Estimates, from a fitted model

Each compound, then its ML-estimated volume per atom V₀ [Å³]
UNi0.1Co0.9As: 17.3
USeN: 18.0
Ru$_{2}$PuSr$_{3}$O$_{9}$: 13.4
USm3O7: 14.9
K$_{3}$Mo$_{0.6}$U$_{3.4}$P$_{4}$O$_{22}$: 15.8
ThMn2Hg2SCl10: 26
INpO$_{7}$Te: 16.4
Ca$_{2}$U: 37
ThPt2Sn2: 22
Hg$_{3}$Np$_{3}$Sr$_{8}$Se$_{18}$: 28
NpI$_{3}$O$_{8}$: 16.6
UCsC$_{3}$Br$_{3}$O$_{3}$: 26
Np$_{3}$CsSe$_{2}$: 30
NpTl$_{2}$Te$_{6}$: 33